* SbBiS3 (Pnma, orthorhombic): ML-r2SCAN maximum phonon frequency 311 cm⁻¹
* Sr4O3 (P-43m): ML-r2SCAN+rVV10 maximum phonon frequency 427 cm⁻¹
* Hf3O3N2 (Cm): ML-r2SCAN maximum phonon frequency 851 cm⁻¹
* YGa2Rh2 (I4/mmm): ML-r2SCAN maximum phonon frequency 268 cm⁻¹
* Rb2Se2O7 (P1, triclinic): ML-r2SCAN maximum phonon frequency 982 cm⁻¹
* Mo2P3 (P-6m2, hexagonal): ML-r2SCAN maximum phonon frequency 468 cm⁻¹
* hambergite (Be2(BO3)(OH)): ML-r2SCAN maximum phonon frequency 3685 cm⁻¹
* Rb6Sn3As3PH4 (P21/m, monoclinic): ML-r2SCAN maximum phonon frequency 1742 cm⁻¹
* ScCuS2 (P21/c, monoclinic): ML-r2SCAN maximum phonon frequency 372 cm⁻¹
* Zr6CoAs2 (P-62m): ML-r2SCAN maximum phonon frequency 252 cm⁻¹
* Ca2PtO4 (C2/c, monoclinic): ML-r2SCAN maximum phonon frequency 662 cm⁻¹
* Sn9Ge3AsS4F21 (R3, rhombohedral): ML-r2SCAN maximum phonon frequency 599 cm⁻¹
* ordered Ca2AgBr0.5Cl0.5O2 (R-3m, rhombohedral): ML-r2SCAN maximum phonon frequency 574 cm⁻¹
* NaCl (P63mc, hexagonal): ML-r2SCAN maximum phonon frequency 263 cm⁻¹
* KSO3Cl (P21/c, monoclinic): ML-r2SCAN maximum phonon frequency 1327 cm⁻¹
* ordered Ga0.2In0.8Sb (Imm2, orthorhombic): ML-r2SCAN maximum phonon frequency 205 cm⁻¹